# A fitted model's guesses for materials that may not exist

According to ML-r²SCAN, Lu2Si3In3 in Pmmm, no. 47 has a smallest intraband plasma frequency of 6.21 eV. At the ML-r²SCAN level, CuTaTe2 in P6_3/mmc, no. 194 shows a smallest intraband plasma frequency of 1.18 eV. At the ML-r²SCAN level, Ti8O2N3 in C2/m, no. 12 shows a smallest intraband plasma frequency of 2.29 eV. According to ML-r²SCAN, LaMgAl3 in I-4m2, no. 119 has a smallest intraband plasma frequency of 3.05 eV. According to ML-r2SCAN+rVV10, Mg2Mn6Bi10Pd4Rh3 in P-4m2 has a smallest intraband plasma frequency of 2.60 eV. At the ML-r²SCAN level, WNiRu in Ama2, no. 40 shows a smallest intraband plasma frequency of 2.50 eV. At the ML-r²SCAN level, Ca2FeCo2 in Immm, no. 71 shows a smallest intraband plasma frequency of 1.58 eV. According to ML-r²SCAN, VCrNi8Pt in I-42m, no. 121 has a smallest intraband plasma frequency of 2.45 eV. At the ML-r²SCAN level, LaYGa6 in P42/mbc shows a smallest intraband plasma frequency of 5.80 eV. At the ML-r²SCAN level, Ba2SrLa9 in C222, no. 21 shows a smallest intraband plasma frequency of 1.56 eV. At the ML-r²SCAN level, Pu3Fe in Cmcm, no. 63 shows a smallest intraband plasma frequency of 1.60 eV. According to ML-r²SCAN, CrTiSe2 in P1, no. 1 has a smallest intraband plasma frequency of 0.40 eV. At the ML-r²SCAN level, Hf8PdZn2 in C2/m, no. 12 shows a smallest intraband plasma frequency of 1.92 eV. According to ML-r²SCAN, Ti4VN in I41md has a smallest intraband plasma frequency of 1.76 eV. At the ML-r²SCAN level, CaRhAu4 in Pmma, no. 51 shows a smallest intraband plasma frequency of 3.21 eV. At the ML-r²SCAN level, Au7Sb3 in Immm shows a smallest intraband plasma frequency of 5.44 eV.